Neural-network predictions for real and hypothetical materials (not simulated directly).

| Compound | Space group | Method | E_vac − E_F [eV] |
|---|---|---|---|
| germanium (10-10) surface | P6₃/mmc | ML-r2SCAN | 4.6 |
| MnZnGa₂ (101) surface | P4₂/mmc | ML-r2SCAN | 4.3 |
| TaTi₆Al₆FeN₅ (011) surface | P1 | ML-r²SCAN+rVV10 | 3.9 |
| BaZn₂Al₄ (201) surface | Cmmm | ML-r2SCAN | 3.5 |